Estimated by a model fitted to DFT

Compound & Theory & Remark & Work of separation [J/m²] \\
\hline
P-6m2 WC(10-10) on Cmc21 SrBi2Ta2O9(100) & ML-predicted r2SCAN+rVV10 & this method failed a lab check: work of separation & 1.8 \\
tetragonal HfSiS(001)/cubic TiC(100) stack & ML-predicted r2SCAN+rVV10 & - & 0.4 \\
orthorhombic Zn$_2$SnO$_4$(001) [spinel (100)]/hexagonal InN(11$\bar{2}$0) stack & ML-predicted r2SCAN+rVV10 & - & 1.9 \\
orthorhombic LaRh(001)/hexagonal Co(0001) stack & ML-predicted r2SCAN+rVV10 & - & 2.7 \\
Immm Nb3B4(001) on R-3m HgIn(01-12) & ML-predicted r2SCAN+rVV10 & - & 2.6 \\
Fm-3m SrS(100) on Pbcm CaNb2O4(100) & ML-predicted r2SCAN+rVV10 & - & 0.7 \\
cubic Si(111)/orthorhombic Ca$_3$AsN(100) stack & ML-predicted r2SCAN+rVV10 & - & 1.4 \\
rhombohedral ScCl$_3$(0001)/trigonal MgO$_2$H$_2$(0001) stack & ML-predicted r2SCAN+rVV10 & - & 0.2 \\
P4/mbm Hf3Si2(110) on I-43d Sc4C3(110) & ML-predicted r2SCAN+rVV10 & this method failed a lab check: work of separation & 3.5 \\
rutile IrO$_2$(101)/delafossite CuCrO$_2$(11$\bar{2}$0) stack & ML-predicted r2SCAN+rVV10 & this method failed a lab check: work of separation & 1.5 \\
orthorhombic NbB(001)/hexagonal WC(10$\bar{1}$0) stack & ML-predicted r2SCAN+rVV10 & - & 4.2 \\
rhombohedral Ba$_2$NF(01$\bar{1}$2)/benitoite-type BaTiSi$_3$O$_9$(0001) stack & ML-predicted r2SCAN+rVV10 & - & 0.9 \\
orthorhombic YSi(010)/orthorhombic V$_3$B$_4$(001) stack & ML-predicted r2SCAN+rVV10 & - & 2.5 \\
tetragonal Co$_2$B(101)/orthorhombic BaH$_2$(001) stack & ML-predicted r2SCAN+rVV10 & this method failed a lab check: work of separation & 1.5 \\
C49 ZrSi$_2$(010)/orthorhombic Ag$_3$Sn(001) stack & ML-predicted r2SCAN+rVV10 & - & 2.1 \\
orthorhombic IrSi(101)/monoclinic Y$_2$Si$_2$O$_7$(110) stack & ML-predicted r2SCAN+rVV10 & this method failed a lab check: work of separation & 1 \\
orthorhombic PtGe$_2$(110)/cubic ScPdSb(100) stack & ML-predicted r2SCAN+rVV10 & this method failed a lab check: work of separation & 1.6 \\
P-3m1 HfS2(0001) on Immm Rb2PtS2(011) & ML-predicted r2SCAN+rVV10 & - & 0.5 \\
cubic Sc$_3$InN(111)/cubic HfRu(110) stack & ML-predicted r2SCAN+rVV10 & - & 3.5 \\
cubic CoSi$_2$(111)/hexagonal Nb$_3$S$_4$(11$\bar{2}$0) stack & ML-predicted r2SCAN+rVV10 & - & 1.1 \\
tetragonal Pb$_2$ZrTiO$_6$(100) [perovskite (110)]/perovskite YScO$_3$(001) stack & ML-predicted r2SCAN+rVV10 & - & 3.2 \\
cubic ZrO$_2$(110)/rhombohedral Ba$_2$BiSbO$_6$(10$\bar{1}$4) stack & ML-predicted r2SCAN+rVV10 & - & 2.1 \\
cubic Na$_2$S(111)/rhombohedral RbDyO$_2$(0001) stack & ML-predicted r2SCAN+rVV10 & - & 0.4 \\
C15 MgCu$_2$(111)/pyrite-type PdAs$_2$(111) stack & ML-predicted r2SCAN+rVV10 & - & 2.6 \\